amorphous niobium bismuth titanium oxide (Bi/(Nb+Bi+Ti) = 0.13, Ti/(Nb+Bi+Ti) = 0.07) | ML-r2SCAN with HSE06's shift (remark: a learned potential made the glass; this method failed a lab check) | estimated Tauc band gap 4.02 eV
Fm-3m Au(111) on R-3m CsICl2(11-20) | ML-r2SCAN+rVV10 with HSE06 band edges (remark: this method failed a lab check) | barrier height ΦBn 1.37 eV